Surrogate-model predictions

Compound; Method; Work of separation W_sep [J m-2]
LaPt₂(110) (Fd-3m) on a V₃B₂(100) (P4/mbm) substrate; ML-r2SCAN+rVV10; 3.73
ScS(100) (Fm-3m) on a Cu₂SnTe₃(010) (Imm2) substrate; ML-r2SCAN+rVV10; 0.61